Predictions of a model fitted to DFT for possibly hypothetical materials

With ML-r2SCAN, we obtain for a dilute Pd dopant in beta-cobalt a solution energy referenced to the solute's elemental chemical potential of 0.49 eV. With ML-r2SCAN, we obtain for the (11-1) surface of Ba2InTaO6 in P21/c an E_surf of 1.23 J m-2.